Crystal, Symmetry, Functional, Maximum spin moment within an atomic sphere [μ_B]
La2Hf2Co4Sn3, P3, ML-DFT (r2SCAN), 1.35